Surrogate-model predictions for materials that may not exist

crystal	symmetry	case	functional	remark	result
orthorhombic CaNb8Br14	Pbam	neutral bromine vacancy defect, Br-rich	ML-r2SCAN	-	formation energy 3.23 eV
hexagonal zirconium	P63/mmc	Ga in dilute solid solution	ML-r2SCAN	-	heat of solution from its element -0.88 eV
tetragonal KAgPuCl6	I-42m	-	ML-r2SCAN+U+rVV10	-	hole mass 5.4 m_e
AgZn on GaAs(001)	-	-	ML-r2SCAN with HSE06 band edges	this method failed a lab check	electron barrier 0.79 eV